Crystal	Functional	Remark	Formation energy [eV/atom]
amorphous Ga10Sb9S36Se45	ML-r²SCAN+D3	a learned potential made the glass	-0.12
glassy arsenic-antimony-selenium (32 at.% As, 44 at.% Sb and 24 at.% Se)	ML-r²SCAN+D3	a learned potential made the glass	-0.01
amorphous As47Sc39La14 oxynitride with 6% N	ML-r2SCAN	a learned potential made the glass	-2.75
amorphous Sb32Te68	ML-r²SCAN+D3	a learned potential made the glass	0.01